Estimates, from a fitted model

# ML-estimated heat conductivity [W/(m K)]; ML-estimated highest phonon frequency [THz]
K$_2$Ti$_2$S$_5$: 1.07 13.7
Y2.964Ba0.036Fe5O12: 6.2 21.9
PbC [P6$_3$mc]: 34.8 17.5
Na4As6S17: 1.52 13.4
Rb$_2$Ni$_3$Se$_4$: 1.55 8.48
Zr$_3$Ni$_3$As$_4$: 4.45 9.04
CrGeSe$_3$: 2.78 10.4
Gd$_3$Ga$_5$W$_2$O$_{16}$: 2.52 24.3
SnGa2SiS6: 1.11 17.5
PdCl4: 3.26 12.8
TmSbPd: 3.04 5.22
Cd0.68Mn0.32Te: 1.62 5.40
Ca0.5Sr0.5In2P2 [P63/mmc]: 2.97 8.88
Cu$_{0.14}$Ag$_{0.86}$In$_5$S$_8$: 2.53 10.8
Li$_9$AlTe$_6$: 1.63 11.9
SrGeCSe$_3$S$_2$: 0.95 28.6
F$_6$NiRb$_4$: 1.28 12.1
KBa$_2$Cl$_5$ [I4/mcm]: 1.13 6.14
MgGeN$_2$Er$_{0.018}$Lu$_{0.002}$O$_{0.03}$: 18.4 24.6
Nb2PdO6: 5.00 25.8
Cu3SiP7: 3.88 16.0
BaPbS$_3$: 0.77 11.1
Ca$_{3.82}$Gd$_{0.18}$Bi$_3$: 0.84 5.74
B$_{17}$H$_{17}$S$_{1.94}$Te$_{0.06}$ [P-1]: 3.69 85.9
Ga4Se3: 1.58 8.36
Mg$_2$In$_4$Ni$_3$: 35.8 8.50
Co$_{0.2}$Pt$_{0.8}$InBa: 5.1 5.27
K$_3$BAs$_2$: 1.60 30.3
Er$_2$Ge$_2$Sb$_2$PbO$_{13}$: 2.52 24.3
TiTe$_5$: 5.9 7.89
AgRhSe$_2$: 1.25 6.92
Ga5Fe3O12 [Ia-3d]: 7.3 22.8